| formula | space group | method | intraband plasma frequency [eV] |
|---|---|---|---|
| Y4Ga15Cu3Ag2Pt4 | P6/mmm | ML-DFT-r2SCAN | 3.83 |